A machine-learned model estimated all of the following values to approximate the stated functional; they are not calculations or measurements. Some random noise has been added.

The ML-estimated HSE06 prediction for the E_bind (positive means attraction) for neutral defects of the Taᵢ–Cl_C complex in 3C-SiC (F4̄3m, no. 216) is 1.0 eV.
With exchange and correlation described by ML-estimated HSE06, the pairing energy (neutral defects, positive if bound) for the Sn-Ca pair ($\mathrm{Sn_{Si}}$–$\mathrm{Ca_{Si}}$) in zircon (ZrSiO$_{4}$) is 0.99 eV.
System: Se on O's site next to interstitial Co in ceria (CeO2) (Fm-3m); functional: ML-estimated HSE06; E_b for neutral pair from neutral constituents (positive if bound): 0.3 eV.
The predicted association energy for neutral defects (energy cost of separating the pair) for a Ru–Ge defect pair (Ru_{Hf}–Ge_{Si}) in hafnon (hafnium orthosilicate), using ML-estimated HSE06, is 0.8 eV.
Using ML-estimated HSE06, we find that the E<sub>bind</sub> for neutral defects (isolated defects minus complex) for a pair made of a substitutional cobalt impurity at the aluminum site and a zirconium interstitial defect in theta-aluminium oxide is 4.58 eV.
Applied to the ruthenium-chromium pair (Ru_Zn–Cr_Zn) in zincblende ZnS (F-43m), ML-estimated HSE06 gives the binding energy of the complex (neutral pair from neutral constituents, energy cost of separating the pair) as 1.6 eV.
ML-estimated HSE06 binding energy (positive if they attract) (between neutral defects) for the Be_Ga–Oᵢ pair in CuAu-type In₀.₅Ga₀.₅As (chemically ordered alloy): 1.14 eV.
The entry for a H substitutional on Se complexed with a Sc interstitial defect in 2H-WSe2 records the ML-estimated HSE06 association energy (> 0 is attractive) for neutral defects as 1.9 eV.
Here the pair binding energy for neutral pair from neutral constituents (positive = bound) for Bi on As's site next to Cu on B's site in cubic BAs (F-43m) is given by ML-estimated HSE06 as about 0.43 eV.
In the ML-estimated HSE06 description of the nearest-neighbour configuration of substitutional Co on the Te site and an extra Na atom on the monolayer in MoTe2 monolayer, the pairing energy (isolated neutral defects minus neutral pair, positive if bound) is 1.6 eV.
With ML-estimated HSE06, the binding energy of the complex (energy cost of separating the pair) for neutral defects for an As–Li defect pair (As_O–Li_i) in θ-Al2O3 is about 3.3 eV.
Q: What is the ML-estimated HSE06 Eb (neutral pair from neutral constituents, isolated defects minus complex) for Cl at the S position complexed with a vacant Zn site (ClS–VZn) in cubic ZnS? A: 3.89 eV.
For reference, the ML-estimated HSE06 association energy for neutral defects (positive if bound) for the lithium-platinum pair (Li_{Mg}–Pt_{i}) in B1 magnesium monoxide is about 5.85 eV.
Property: binding energy (energy released when two neutral defects form a neutral pair); system: MoTe2 monolayer containing the Se_Mo substitutional defect and a single Na adatom as nearest neighbours; ML-estimated HSE06 value: 1.2 eV.
In ML-estimated HSE06, the E_bind (energy released on pairing) for neutral pair from neutral constituents associated with N on F's site next to Sn on Ca's site in CaF2 (Fm-3m) is about 6.1 eV.
ML-estimated HSE06 | Bi on As's site next to F on As's site in zinc-blende AlAs (F-43m) | pairing energy (neutral defects, isolated defects minus complex) | about 0.1 eV
Turning to In on Si's site next to interstitial O in 3C-SiC (F-43m), the ML-estimated HSE06 pair binding energy (neutral pair from neutral constituents, > 0 is attractive) amounts to 0.8 eV.
